- Zr2Ir3Pt3 intermetallic (P63/mmc): ML-r2SCAN meta-GGA shear modulus 137 GPa
- Ge4Al (Cmce): ML-r2SCAN meta-GGA shear modulus 40.5 GPa
- RbLi2NbSi4O12 (P21/c): ML-r2SCAN meta-GGA shear modulus 38.4 GPa
- Ge11O18 (P1): ML-r²SCAN+rVV10 shear modulus 46.6 GPa
- cobalt gallium oxide (Co2Ga4O9) (P-3): ML-r2SCAN meta-GGA shear modulus 120 GPa
- cesium rubidium zinc fluoride (CsRb2ZnF6) (P21/c): ML-r2SCAN meta-GGA shear modulus 11.2 GPa
- yttrium gold phosphide (Y2AuP) (Cmcm): ML-r2SCAN meta-GGA shear modulus 41.0 GPa
- YCaIr2Ga2 intermetallic (P-3m1): ML-r2SCAN meta-GGA shear modulus 31.6 GPa